Machine-learning estimates, not calculations

At the surrogate r2SCAN+rVV10 level, V5Si3(101) (I4/mcm) with a ThIr5(0001) (P6/mmm) overlayer shows an interface separation energy of 6 J m⁻².
According to surrogate r2SCAN+rVV10, SrZn2As2(0001) (P-3m1) with a NbGa3(101) (I4/mmm) overlayer (remark: this method failed a lab check: work of separation) has an interface separation energy of 1.68 J m⁻².
According to surrogate r2SCAN+rVV10, FeAl3Si2(001) (Pbcn) with an Ag2F(01-11) (P-3m1) overlayer has an interface separation energy of 2.48 J m⁻².
At the surrogate r2SCAN+rVV10 level, CdCN2(01-12) (R-3m) with a Nb3Au(110) (Pm-3n) overlayer (remark: this method failed a lab check: work of separation) shows an interface separation energy of 2.47 J m⁻².
According to surrogate r2SCAN+rVV10, a Pb(001)/FeB-type HfSi(111) stack (remark: this method has passed no lab check, and failed one on pairs that react) has a work of interfacial separation per unit area of 1.36 J m⁻².
According to surrogate r2SCAN+rVV10, GaAs(111)B (F-43m) with a Ti3SiC2(0001) (P63/mmc) overlayer (remark: this method failed a lab check: work of separation) has an interface separation energy of 3.67 J m⁻².
At the surrogate r2SCAN+rVV10 level, an AgMg(110)/TaN-terminated ε-Fe2N-type Ta2N(−12−11) stack (remark: this method has passed no lab check, and failed one on pairs that react) shows a work of interfacial separation per unit area of 2.31 J m⁻².
According to surrogate r2SCAN+rVV10, AcH2(110) (Fm-3m) with a TiB2(10-11) (P6/mmm) overlayer has an interface separation energy of 1.64 J m⁻².
At the surrogate r2SCAN+rVV10 level, Th(110) (Fm-3m) with a Mo3Si(100) (Pm-3n) overlayer shows an interface separation energy of 3.36 J m⁻².
According to surrogate r2SCAN+rVV10, ScTe(10-11) (P63/mmc) with a NiB(010) (Cmcm) overlayer has an interface separation energy of 2.27 J m⁻².
According to surrogate r2SCAN+rVV10, PaN(100) (Fm-3m) with a La10Si8O3(10-10) (P6/mmm) overlayer has an interface separation energy of 1.89 J m⁻².
At the surrogate r2SCAN+rVV10 level, I4/mmm Sr4P2O(001) on Pnma Rb2ZnCl4(001) shows an interface separation energy of 0.41 J m⁻².